Estimated by a model fitted to DFT

| crystal | case | theory | pair binding energy (As_Si(+1) + Na_i(+1) → As_Si–Na_i(+2)) [eV] |
|---|---|---|---|
| silicon | nearest-neighbour pair of substitutional As on the Si site and the Na interstitial | ML-estimated HSE06 | -0.46 |